| formula | method | remark | result |
|---|---|---|---|
| amorphous Te0.59Al0.37La0.04O1.795 | ML-HSE06 | a learned potential made the glass | estimated gap with tail states 3.8 eV |
| amorphous Ge0.08As0.38Se0.54 | ML-HSE06 | a learned potential made the glass | estimated gap without tail states 2.2 eV |
| amorphous LaSiTiOxNy (La:Si:Ti = 44:43:13, O:N = 71:29) | ML-HSE06 | a learned potential made the glass | estimated gap with tail states 3.7 eV |
| amorphous SiAlOxNy (Si:Al = 74:26, O:N = 63:37) | ML-r2SCAN | a learned potential made the glass | estimated gap with tail states 3.7 eV |
| amorphous Si0.17As0.55S0.28 | ML-HSE06 | a learned potential made the glass | estimated gap without tail states 2.1 eV |
| amorphous As0.48Sb0.15Se0.15S0.22 | ML-HSE06 | a learned potential made the glass | estimated gap without tail states 1.9 eV |
| amorphous Ge0.37Sb0.11Se0.52 | ML-HSE06 | a learned potential made the glass | estimated gap without tail states 1.8 eV |
| amorphous Al0.06Ge0.34Se0.6 | ML-HSE06 | a learned potential made the glass | estimated gap without tail states 2.2 eV |